Machine-learning estimates, not calculations

sphalerite zinc selenide, complex of substitutional Ba on the Zn site and substitutional In on the Zn site | ML-predicted HSE | E_bind for n-type limit, EF = Ec (> 0 is attractive): 0.02 eV
zircon-type ZrSiO4, interstitial Al (Al(i)) diffusion, q = +1 | ML-predicted r²SCAN | migration barrier: 1.21 eV
diamond (carbon), complex of a substitutional Si atom and a substitutional Sn atom | ML-predicted HSE | E_bind for Si(C)⁰ + Sn(C)⁰ -> (Si(C)–Sn(C))⁰ (> 0 is attractive): -3.18 eV
ordered zinc-blende In0.5Ga0.5As, interstitial Cr (Cr(i)) diffusion, q = 0 | surrogate r²SCAN | migration barrier: 0.44 eV
rhombohedral lanthanum aluminate, complex of substitutional Si on the La site and an interstitial Fe atom | ML-estimated HSE | E_bind for Si(La)⁺¹ + Fe(i)⁺¹ -> (Si(La)–Fe(i))⁺² (> 0 is attractive): 0.93 eV
hexagonal gallium nitride, complex of substitutional C on the N site and substitutional Lu on the Ga site | surrogate HSE | E_bind for C(N)⁺³ + Lu(Ga)⁰ -> (C(N)–Lu(Ga))⁺³ (> 0 is attractive): 0.72 eV
4H-silicon carbide (P63mc), complex of substitutional F on the Si site and substitutional Ni on the Si site | estimated HSE | E_bind for neutral defects (> 0 is attractive): 2.29 eV
c-boron nitride, complex of substitutional Br on the N site and substitutional Cl on the N site | estimated HSE (remark: shallow levels aren't counted) | E(+1/0) - E_VBM: 4.92 eV